Neural-network predictions for known or invented materials (not simulated directly)

According to ML-r2SCAN and HSE06, PtCuF₆ [P1̄, triclinic] has a static k value of 5.20. According to ML-r2SCAN+U and HSE06, NiBaSi₂O₆ [P1, triclinic] has a static k value of 8.7. At the ML-r2SCAN+rVV10 level, AgGaTe2 [I-42d] shows a static k value of 12.1. According to ML-r2SCAN and r2SCAN+rVV10, TaAgRb₂S₄ [Fddd, orthorhombic] has a static k value of 6.6. At the ML-DFT (r2SCAN) level, Mg₂Li₃SbO₆ [P3₁12, trigonal] shows a static k value of 12.3. At the ML-r2SCANh level, CoNb₄GeSe₂O₁₀ [P1̄, triclinic] shows a static k value of 21.2. At the ML-DFT (r2SCAN) level, ThSO₆H₂ [Pnma, orthorhombic] shows a static k value of 9.6. At the ML-r2SCAN and r2SCAN+rVV10 level, La5As3Se3 [P6522] shows a static k value of 23.0. At the ML-r2SCANh level, Nb₂TaB₃O₁₂ [Cc, monoclinic] shows a static k value of 15.7. At the ML-r2SCAN+U and HSE06 level, WCuMnMgO₆ [P2₁/c, monoclinic] shows a static k value of 16.9. At the ML-r2SCAN and r2SCAN+rVV10 level, Zn4Te2SeS [I-42m] shows a static k value of 10.0. At the ML-DFT (r2SCAN) level, TaAc₂LiO₆ [P2₁/c, monoclinic] shows a static k value of 32.6. At the ML-r2SCAN and r2SCAN+rVV10 level, HgIn2TeS3 [P1] shows a static k value of 12.8. At the ML-r2SCAN+rVV10 level, BeZnTe₂ [Pmn2₁, orthorhombic] shows a static k value of 9.3. According to ML-r2SCANh, SrMgTi₂N₄ [R3, rhombohedral] has a static k value of 15.1. At the ML-r2SCAN+U and HSE06 level, Fe₆Cd₂CrO₁₂ [P1, triclinic] shows a static k value of 15.8. According to ML-DFT (r2SCAN), VBaAsO₆ [P312, trigonal] has a static k value of 20.5. According to ML-DFT (r2SCAN), TiCs₃F₇ [P4/mbm, tetragonal] has a static k value of 10.2. At the ML-r2SCAN+U level, BaGaO(BO3) [Pccn] shows a static k value of 8.9. At the ML-r2SCAN+rVV10 level, Si₅O₄N₄ [P2/c, monoclinic] shows a static k value of 5.82. According to ML-DFT (r2SCAN), SrO₃ [P2₁, monoclinic] has a static k value of 8.9. At the ML-r2SCAN+rVV10 level, CaK₂SiO₄ [Pc, monoclinic] shows a static k value of 7.2. According to ML-DFT (r2SCAN), InP₃N₆ [I4̄2d, tetragonal] has a static k value of 11.5. According to ML-DFT (r2SCAN), Rb₂CaGeS₄ [I222, orthorhombic] has a static k value of 8.2. At the ML-DFT (r2SCAN) level, Ag₂Mg₂TeSF₂ [P4mm, tetragonal] shows a static k value of 16.8. At the ML-DFT (r2SCAN) level, NbVFe6O14 [Pbcn] shows a static k value of 35.8. According to ML-DFT (r2SCAN), CdCa₂P₂ [I4/mmm, tetragonal] has a static k value of 19.8. At the ML-DFT (r2SCAN) level, Ba₄Si₃S₃O₇ [Amm2, orthorhombic] shows a static k value of 10.3. According to ML-r2SCAN and HSE06, CaTeF₅ [C2/c, monoclinic] has a static k value of 7.0. According to ML-DFT (r2SCAN), MgY₂SrO₅ [P4/mbm, tetragonal] has a static k value of 26.8. At the ML-r2SCAN+U+rVV10 and HSE06 level, La2WO6 [P-62c] shows a static k value of 22.0. At the ML-DFT (r2SCAN) level, MgCdHgSe3 [Cc] shows a static k value of 11.8.